| formula | space group | theory | largest site-resolved magnetic moment [μ_B] |
|---|---|---|---|
| Al4MoZn3 | P-42m | ML-HSE06 hybrid DFT | 0.50 |